Surrogate-model predictions

Task: estimate the surrogate r²SCAN+rVV10 result for Pm-3m Sc3InN(110) on R-3m Al4C3(0001) (remark: this method failed a lab check: work of separation).
Answer: work of separation 1.43 J/m^2

Q: What does surrogate r²SCAN+rVV10 give for the fcc Rh(111)/hexagonal BaAgP(0001) interface (remark: this method failed a lab check: work of separation)?
A: The work of separation is 1.09 J/m^2.

Task: estimate the surrogate r²SCAN+rVV10 result for the cubic GaN(110)/cubic SrTiO3(110) interface.
Answer: work of separation 1.58 J/m^2

Task: estimate the surrogate r²SCAN+rVV10 result for CuPd(110) on MgGa2O4(001) (spinel structure) (remark: this method failed a lab check: a work of adhesion's change between two substrates).
Answer: work of separation 1.03 J/m^2

Task: estimate the surrogate r²SCAN+rVV10 result for P212121 Ag2SiO3(011) on C2/m SrBi2O4(100).
Answer: work of separation 0.82 J/m^2

Task: estimate the surrogate r²SCAN+rVV10 result for the tetragonal Ba2ZrO4(001)/trigonal SrZn2P2(0001) interface.
Answer: work of separation 0.78 J/m^2

Q: What does surrogate r²SCAN+rVV10 give for P-62m Pt2Ge(11-21) on I4/mcm Ta2Ni(211)?
A: The work of separation is 4.68 J/m^2.

Task: estimate the surrogate r²SCAN+rVV10 result for the C15 NdPt2(100)/cubic PbSe(100) interface (remark: this method failed a lab check: work of separation).
Answer: work of separation 1.54 J/m^2

Q: What does surrogate r²SCAN+rVV10 give for I4/mmm MoSi2(101) on P6/mmm TaB2(10-11)?
A: The work of separation is 3.74 J/m^2.

Q: What does surrogate r²SCAN+rVV10 give for Fm-3m Pd(100) on P63/mmc Ti2GaN(0001)?
A: The work of separation is 5.62 J/m^2.

Q: What does surrogate r²SCAN+rVV10 give for Fm-3m HoTe(100) on Fd-3m Si(100) (remark: this method failed a lab check: work of separation)?
A: The work of separation is 1.45 J/m^2.

Task: estimate the surrogate r²SCAN+rVV10 result for P63/mmc Co(0001) on Pm-3m SrHg(111).
Answer: work of separation 2.13 J/m^2

Q: What does surrogate r²SCAN+rVV10 give for P-3m1 Sc2C(10-10) on R-3m LaCuO2(11-20) (remark: this method failed a lab check: work of separation)?
A: The work of separation is 1.61 J/m^2.

Task: estimate the surrogate r²SCAN+rVV10 result for the hexagonal WS2(0001)/hexagonal CdS(0001)B interface.
Answer: work of separation 0.35 J/m^2

Task: estimate the surrogate r²SCAN+rVV10 result for the tetragonal Dy2O2Te(103)/cubic InP(110) interface.
Answer: work of separation 0.73 J/m^2

Q: What does surrogate r²SCAN+rVV10 give for the orthorhombic CaH2(001)/cubic CuI(100) interface?
A: The work of separation is 0.87 J/m^2.